Estimated by a model fitted to DFT

{"formula": "Pd(111) deposited on PtIn₂(111)", "xc": "ML-estimated r²SCAN+rVV10", "work of separation [J/m²]": 2.72}
{"formula": "Cs₂Se₃(010) deposited on CoAl₂O₄(100)", "xc": "ML-estimated r²SCAN+rVV10", "work of separation [J/m²]": 0.93}
{"formula": "P21/c Ba2TiO4(001) on Fm-3m NaCl(100)", "xc": "ML-estimated r²SCAN+rVV10", "work of separation [J/m²]": 0.56}
{"formula": "TiAl(101) deposited on AlAs(100)", "xc": "ML-estimated r²SCAN+rVV10", "remark": "this method failed a lab check: work of separation", "work of separation [J/m²]": 2.23}
{"formula": "AlSb(111)B deposited on WS₂(0001)", "xc": "ML-estimated r²SCAN+rVV10", "work of separation [J/m²]": 0.32}
{"formula": "CoCr₂O₄(100) deposited on ZnGa₂O₄(100)", "xc": "ML-estimated r²SCAN+rVV10", "work of separation [J/m²]": 5.1}
{"formula": "Fe(100) deposited on Mo₂B(211)", "xc": "ML-estimated r²SCAN+rVV10", "work of separation [J/m²]": 4.46}
{"formula": "AlB₂(0001) deposited on Cs₂ZrCl₆(110)", "xc": "ML-estimated r²SCAN+rVV10", "remark": "this method failed a lab check: work of separation", "work of separation [J/m²]": 0.21}
{"formula": "TiAl(101) on LaPO4(010) (monazite structure)", "xc": "ML-estimated r²SCAN+rVV10", "remark": "this method failed a lab check: a work of adhesion's change between two substrates", "work of separation [J/m²]": 1.04}
{"formula": "CuAu(101)/cubic perovskite-type SrMoO₃(110) interface", "xc": "ML-estimated r²SCAN+rVV10", "remark": "this method has passed no lab check, and failed one on pairs that react", "work of separation [J/m²]": 1.25}
{"formula": "C2/m NbAs2(20-1) on P63/mmc PdTe(10-10)", "xc": "ML-estimated r²SCAN+rVV10", "work of separation [J/m²]": 0.93}
{"formula": "Mg(101̄0) deposited on cubic C(100)", "xc": "ML-estimated r²SCAN+rVV10", "remark": "this method failed a lab check: work of separation", "work of separation [J/m²]": 3.09}
{"formula": "ScNi₂(111) deposited on Xe(111)", "xc": "ML-estimated r²SCAN+rVV10", "remark": "this method failed a lab check: work of separation", "work of separation [J/m²]": 0.3}
{"formula": "MoSi₂(110) deposited on PdHg(101)", "xc": "ML-estimated r²SCAN+rVV10", "work of separation [J/m²]": 2.41}
{"formula": "Sn(100)/rutile-type OsO₂(110) interface", "xc": "ML-estimated r²SCAN+rVV10", "remark": "this method has passed no lab check, and failed one on pairs that react", "work of separation [J/m²]": 1.79}
{"formula": "Bi₄O₇(010) deposited on La₂O₂S(0001)", "xc": "ML-estimated r²SCAN+rVV10", "work of separation [J/m²]": 0.63}
{"formula": "MoSi₂(110) deposited on Zr₃Al₃C₅(0001)", "xc": "ML-estimated r²SCAN+rVV10", "work of separation [J/m²]": 2.82}
{"formula": "ZnCl₂(010) deposited on CdZnTe₂(001) [zincblende (100)]", "xc": "ML-estimated r²SCAN+rVV10", "work of separation [J/m²]": 0.67}
{"formula": "Rh(111)/antifluorite-type Li₂O(110) interface", "xc": "ML-estimated r²SCAN+rVV10", "remark": "this method failed a lab check: a work of adhesion's change between two substrates", "work of separation [J/m²]": 1.51}
{"formula": "Ce(001) on PtSi(111) (MnP structure)", "xc": "ML-estimated r²SCAN+rVV10", "remark": "this method has passed no lab check, and failed one on pairs that react", "work of separation [J/m²]": 3.36}
{"formula": "MgPd(100) deposited on RuO₂(100)", "xc": "ML-estimated r²SCAN+rVV10", "work of separation [J/m²]": 2.62}
{"formula": "P21/m HfS3(001) on Cc Cu2SiS3(010)", "xc": "ML-estimated r²SCAN+rVV10", "work of separation [J/m²]": 0.29}
{"formula": "cubic C(100) deposited on SbI₃(101̄1)", "xc": "ML-estimated r²SCAN+rVV10", "work of separation [J/m²]": 0.73}
{"formula": "Ce(001)/rock salt-type ZrN(110) interface", "xc": "ML-estimated r²SCAN+rVV10", "remark": "this method has passed no lab check, and failed one on pairs that react", "work of separation [J/m²]": 2.86}